Calculated results with some random noise added

YF3, diffusing Zn interstitials carrying total charge +2, orthorhombic
functional: approximate r2SCAN
migration barrier (along [0 1 0]): 1.19 eV

Si (Fd-3m), Sb(Si) diffusing via V(Si) with charge +1, diamond-cubic
functional: approximate HSE06
migration enthalpy (in all three dimensions): 1.4 eV

HfSiO4 (I41/amd), Sb migration by the interstitial mechanism, zircon-type, charge +3
functional: approximate r2SCAN
activation energy for migration (along [0 0 1]): 1.72 eV

CdTe, interstitial In [+1], zinc-blende
functional: approximate r2SCAN
long-range migration barrier (in all three dimensions): 0.82 eV

HfO2 (P21/c), mobile interstitial Ti carrying total charge +4, monoclinic
functional: approximate r2SCAN
migration barrier (along [1 0 1]): 2.84 eV

TiO2, He interstitial [0], rutile
functional: approximate r2SCAN
migration barrier (along [0 0 1]): 0.41 eV

NiSi2 (Fm-3m), vacancy-mediated Pd diffusion, fluorite-type, on Ni's site, paired with a vacancy of Ni
functional: approximate r2SCAN
remark: In r2SCAN the search met a form with two or more host atoms on other elements' sites, 2.0 eV under the path's top
migration barrier (in all three dimensions): 3.35 eV

Y2O3 (Ia-3), Ca substituting Y and migrating via a Y vacancy in the -4 charge state, bixbyite
functional: approximate r2SCAN
remark: The guest and the vacancy have formal charges of one sign, so they may repel, and be kept together only by the definition
migration barrier (in all three dimensions): 2.6 eV

zinc-blende AlAs, N interstitial [-1]
functional: approximate r2SCAN
migration barrier (in all three dimensions): 1.72 eV

LaAlO3, interstitially diffusing Sn, q = 0, rhombohedral
functional: approximate r2SCAN
remark: r2SCAN's barrier changed by -0.60 eV from the smaller supercell to the larger, so it may not be converged in the cell's size
kinetic barrier to long-range diffusion (in all three dimensions): 1.75 eV

GaSb (F-43m), B(Ga) diffusing via V(Ga) with charge -3, zinc-blende
functional: approximate r2SCAN
kinetic barrier to long-range diffusion (in all three dimensions): 2.42 eV

GeO2, +3 state of W in interstitial configuration, rutile, unpaired electrons: 1
functional: approximate r2SCAN
diffusion barrier (along [0 0 1]): 2.5 eV